Predictions of a model fitted to DFT for real and hypothetical materials (not calculations):

Os2TiSi in #225, B at the Si position
functional: ML-r²SCAN with HSE06 band edges
remark: further charges may be stable
E(0/−1) - E_VBM: 0.00 eV

Li2InGaS4 in #82, S-site vacancy
functional: ML-DD-RSH-CAM
remark: further charges may be stable
E(0/−1) - E_VBM: 4.01 eV

bilayer of TiNBr
functional: ML-r²SCAN+rVV10
remark: this method failed a lab check
work of separation W_sep: 0.245 J/m^2

GaSiP in #44
functional: ML-r²SCAN
clamped-ion permittivity ε∞ computed with the r2SCAN functional: 10.6

tetragonal Mo5Si3 (110)/hexagonal AlN (0001)B contact, lattice match 3
functional: ML-r²SCAN+rVV10 with HSE06 band edges
remark: this method failed a lab check
electron Schottky barrier: 2.22 eV

glassy As26Sb19Se55
functional: ML-HSE
remark: a learned potential made the glass
estimated band gap excluding tail states: 1.98 eV

hexagonal Ti (10-11)/tetragonal WO3 (001) contact
functional: ML-r²SCAN+rVV10 with HSE06 band edges
remark: this method failed a lab check
electron Schottky barrier: -1.03 eV

MgMnPb2O6 in #15
functional: ML-r²SCAN+U
estimated electronic band gap: 0.79 eV

Y12Ni5As in #71
functional: ML-r²SCAN
free-carrier plasma frequency: 1.56 eV

Hg0.25Mg0.75S0.4375Se0.5625–In0.0625Ga0.9375P0.6875Sb0.3125 heterointerface (substrate: GaAs(110))
functional: ML-HSE06 + SOC
remark: this method failed a lab check
conduction band discontinuity ΔEc (positive if higher in In0.0625Ga0.9375P0.6875Sb0.3125): 0.50 eV

Zr2Nb5W5 in #12
functional: ML-r²SCAN
ΔHf: 0.04 eV atom⁻¹

magnesium germanium diphosphide in #33, Ge-site vacancy
functional: ML-r²SCAN with HSE06 band edges
remark: further charges may be stable
E(+1/0) - E_VBM: 0.48 eV

Ta2CrPtSn2 in #122, Cr-site vacancy
functional: ML-r²SCAN with HSE06 band edges
remark: further charges may be stable
E(+1/0) - E_VBM: 0.84 eV

bilayer GeP2S6
functional: ML-r²SCAN+rVV10
remark: this method failed a lab check
work of separation W_sep: 0.259 J/m^2

ScRhAgAu in #47, (102) surface plane
functional: ML-r²SCAN
r²SCAN ΔE_ads(O): -0.87 eV

glassy Al0.57Sc0.43O1.5
functional: ML-r²SCAN with HSE06's shift
remark: a learned potential made the glass; this method failed a lab check
estimated band gap energy by the Tauc method: 5.77 eV